ML-r2SCAN+U gives Ce3UO8 [#28] a predicted band gap of 0.1 eV.
ML-r2SCAN+rVV10 with HSE06 band edges predicts that Al3Sc(111) on YVO4(110) (zircon structure) has an electron barrier of 0.3 eV.
ML-HSE06 predicts that the (110) face of lead(IV) oxide (PbO2) [#15] (from the bulk band edges) has an ionization energy of 8.2 eV.
ML-r2SCAN predicts that MgGa2Ge2 [#164] has a shear modulus of 21 GPa.
ML-r2SCAN+rVV10 gives amorphous C57Y33Ge10 oxide (remark: a learned potential made the glass) a density of 4.1 g/cm³.
ML-r2SCAN gives V_Pt (q = 0) in CrPt6Sb [#161] (Pt-rich) a formation energy of 0.5 eV.
ML-r2SCAN+rVV10 gives SiMgOxNy glass (Si:Mg = 75:25, O:N = 50:50) (remark: a learned potential made the glass) a formation energy of -2.0 eV/atom.
ML-r2SCAN, quasi-harmonic to first order predicts that Pb4Nb25O40 [P2/m] has a mean linear thermal expansion at 300 K by r2SCAN of 6 10⁻⁶/K.
ML-r2SCAN+rVV10 predicts that CaPbMgTeO6 [P21] has a predicted band gap of 3.4 eV.
ML-r2SCAN gives Rb24PbHg7Br40(101) [#119] a surface energy of 0.1 J/m2.
ML-r2SCAN+rVV10 with HSE06 band edges predicts that fcc Pb(110) deposited on rhombohedral LaAlO3(10-14) (remark: this method failed a lab check) has an electron barrier of 1.4 eV.
ML-r2SCAN predicts that GeRu3(111) [#139] has a work function of 4.6 eV.
ML-r2SCAN predicts that LaAu3Ge2(001) [#12] has a work function of 4.4 eV.
ML-r2SCAN with hybrid band edges gives the a-Dy0.9Zr0.1O1.55/GaN interface (remark: a learned potential made the glass; this method failed a lab check; 4f levels left out) an electron barrier of 1.3 eV.
ML-r2SCAN gives LiSbTe2 [#15] a static dielectric constant of 109.
ML-r2SCAN+rVV10 with HSE06 band edges gives an Au(001) coating on rock salt-type KBr(001) an electron barrier of 2.9 eV.